Estimated by a model fitted to DFT

According to surrogate r2SCAN+rVV10, Ta(110) on LaPO4(001) (remark: this method failed a lab check: a work of adhesion's change between two substrates) has a separation work of 1.21 J/m^2. According to surrogate r2SCAN+rVV10, a Pt3Ge2(001) [Pnma]/MnPt(110) [P4/mmm] junction has an ideal work of separation (W_sep) of 2.72 J/m^2. According to surrogate r2SCAN+rVV10, Hf(0001) on CaTiO3(100) (remark: this method failed a lab check: a work of adhesion's change between two substrates) has a separation work of 2.59 J/m^2. At the surrogate r2SCAN+rVV10 level, a Ho(10-11) [P63/mmc]/NiSi(111) [Pnma] junction shows an ideal work of separation (W_sep) of 3.63 J/m^2.